Machine-learning estimates, not calculations

Fd-3m MgCu2(111) on P63/mmc Ti3Al(0001) by ML-predicted r2SCAN+rVV10 -> work of separation per unit area 3.9 J m⁻²
L12 VRh₃(111) on orthorhombic PtF₄(010) by ML-predicted r2SCAN+rVV10 (remark: this method failed a lab check: work of separation) -> work of separation per unit area 3.4 J m⁻²
TiAl(101) in contact with LiTaO₃(112̄0) by ML-predicted r2SCAN+rVV10 (remark: this method failed a lab check: a work of adhesion's change between two substrates) -> interface separation energy 2.1 J m⁻²
monoclinic Ga₄GeO₈(001) on tetragonal CuBSe₂(110) by ML-predicted r2SCAN+rVV10 -> work of separation per unit area 0.9 J m⁻²
P4/mmm FePt(001) on P63/mmc Hf(10-10) by ML-predicted r2SCAN+rVV10 -> work of separation per unit area 5.3 J m⁻²
rhombohedral PdCoO₂(0001) on trigonal Sc₂C(101̄0) by ML-predicted r2SCAN+rVV10 -> work of separation per unit area 4.9 J m⁻²
P-62m SrP(10-10) on P4/nmm LaCuOS(001) by ML-predicted r2SCAN+rVV10 -> work of separation per unit area 1.8 J m⁻²
tetragonal Nb₅Si₃(101) on hexagonal HfB₂(112̄0) by ML-predicted r2SCAN+rVV10 -> work of separation per unit area 4.4 J m⁻²